Estimates for ideal, clean interfaces

- Fm-3m RbF(100) covered by Fdd2 Y3Ge5(001): surrogate r2SCAN+rVV10 (remark: this method failed a lab check: work of separation) work of separation 0.29 J/m2
- I4_1/amd TbPO4(100) covered by Cmcm CaSO4(001): surrogate r2SCAN+rVV10 work of separation 0.92 J/m2
- P-4m2 Si3Ge(110) [diamond structure (100)] covered by Fd-3m SrPd2(100): surrogate r2SCAN+rVV10 (remark: this method failed a lab check: work of separation) work of separation 3.24 J/m2
- R-3m LiPb(01-12) on Cmc21 Si2N2O(010): surrogate r2SCAN+rVV10 (remark: this method failed a lab check: work of separation) work of separation 1.75 J/m2
- C2/m NbAs2(001) covered by I4/mmm Pa(110): surrogate r2SCAN+rVV10 work of separation 4.23 J/m2
- Fm-3m Rb2SnCl6(110) covered by Pm-3n Mo3Si(100): surrogate r2SCAN+rVV10 (remark: this method failed a lab check: work of separation) work of separation 1.17 J/m2
- Pmn2_1 AgCd2GaS4(100) covered by Im-3m Mo(100): surrogate r2SCAN+rVV10 (remark: this method failed a lab check: work of separation) work of separation 2.75 J/m2
- Cm B4C(010) covered by P6/mmm YB2(10-10): surrogate r2SCAN+rVV10 (remark: this method failed a lab check: work of separation) work of separation 4.82 J/m2
- Fm-3m Rb2Se(110) covered by Pm-3m LaMg(100): surrogate r2SCAN+rVV10 (remark: this method failed a lab check: work of separation) work of separation 0.61 J/m2
- Pm-3m NbRh3(100) covered by P4/nmm HfSiS(001): surrogate r2SCAN+rVV10 work of separation 2.25 J/m2
- P21/c As2S3(010) on I4/mcm TlInTe2(110): surrogate r2SCAN+rVV10 work of separation 0.28 J/m2
- Pnma BaI2(100) covered by Fm-3m ZrB12(100): surrogate r2SCAN+rVV10 (remark: this method failed a lab check: work of separation) work of separation 0.53 J/m2
- P4/mbm Nb3Si2(100) covered by P6_222 NbSi2(0001): surrogate r2SCAN+rVV10 work of separation 3.7 J/m2
- Cmcm LaRh(010) covered by Fm-3m NdTe(100): surrogate r2SCAN+rVV10 work of separation 1 J/m2
- Fd-3m C(100) covered by Cmcm NiB(111): surrogate r2SCAN+rVV10 (remark: this method failed a lab check: work of separation) work of separation 3.18 J/m2
- Fm-3m MgS(100) covered by Cmcm HfSi2(001): surrogate r2SCAN+rVV10 (remark: this method failed a lab check: work of separation) work of separation 0.87 J/m2